ML-r2SCAN predicts that the BP(001)/Pt2Si interface has an interface energy of 0.97 J/m².
ML-r2SCAN predicts that the AlGaAs2(110)/Ni3Ge interface has an interface energy of 1.07 J/m².
ML-r2SCAN gives La2Sn5 on c-BN(001) an interface energy of 3.44 J/m².
ML-r2SCAN gives the AlN(000-1)/HfSi interface an interface energy of 2.31 J/m².
ML-r2SCAN gives the GaAs(001)/LaPb3 interface an interface energy of -0.05 J/m².
ML-r2SCAN predicts that the c-BN(110)/Zr2Ni interface has an interface energy of 2.58 J/m².
ML-r2SCAN predicts that the GaN(10-10)/PdAs2 interface has an interface energy of 1.90 J/m².
ML-r2SCAN gives V3Pt on Ga2AsP(001) an interface energy of 0.82 J/m².